Estimates for ideal, clean interfaces

ML-predicted r²SCAN+rVV10 predicts that a Sb (0001)/GaN (10−10) stack (remark: this method failed its lab check) has a W_sep of 0.58 J m⁻².
ML-predicted r²SCAN+rVV10 gives a film of Fm-3m TiC (100) on P-3m1 SrMg2As2 (0001) (remark: this method failed a lab check: work of separation) a W_sep of 0.96 J m⁻².
ML-predicted r²SCAN+rVV10 predicts that a film of Im-3m Cr (100) on P4mm PbTiO3 (210) (remark: this method failed a lab check: work of separation) has a W_sep of 2.53 J m⁻².
ML-predicted r²SCAN+rVV10 gives Ni(111) on TaC(110) (rock salt structure) (remark: this method has passed no lab check, and failed one on pairs that react) a W_sep of 4.65 J m⁻².